Neural-network predictions (not calculations).

Calculations on Ta_O in barium hafnium gallium oxide Ba6HfGa8O20 (Pbam) with ML-r2SCAN with HSE06 band edges (remark: further charges may be stable) yield an ε(+/0) − Ev of 3.4 eV.
Calculations on ordered K1.8Na1.2Y3HfS8 (R32) with ML-r²SCAN yield a conduction-band effective mass of 0.9 m₀.
Calculations on Li_Zn in AlZnON (Pmc21) with ML-HSE (remark: further charges may be stable) yield an ε(0/-) − Ev of 1.0 eV.
Calculations on Cs2PO3 (C2/m) with ML-r²SCAN yield a predicted band gap of 4.5 eV.